Approximate values from a learned model for known or invented materials (not calculations).

We ran ML-r2SCAN on SrBaTi2N4 (P4mm) and found that its largest longitudinal g is 54 mV m/N.
We ran ML-r2SCAN+U and HSE06 on BaNiAlF7 (Cc) and found that its largest longitudinal g is 51 mV m/N.
We ran ML-r2SCAN on SrMg2CrN4 (Pmn21) and found that its largest longitudinal g is 66 mV m/N.
When Pu6TlV3CuO28 (P1) is calculated with ML-r2SCAN+U+rVV10 and HSE06, the largest longitudinal g is 88 mV m/N.
When monoclinic Cu2In2Te3S (No. 5) is calculated with ML-r2SCAN+rVV10 and r2SCAN, the largest longitudinal g is 16 mV m/N.
When orthorhombic Sr2ScGaSe5 (No. 36) is calculated with ML-r2SCAN, the largest longitudinal g is 30 mV m/N.
When trigonal ordered ZnTe0.5S0.5 (No. 156) is calculated with ML-r2SCAN+rVV10 and r2SCAN, the largest longitudinal g is 29 mV m/N.
We ran ML-r2SCAN+rVV10 and r2SCAN on rhombohedral AgBiTe2 (No. 160) and found that its largest longitudinal g is 82 mV m/N.